| compound | space group | functional | estimated band gap [eV] |
|---|---|---|---|
| Al4FeO6 | No. 143 | ML-r2SCAN meta-GGA | 0.4 |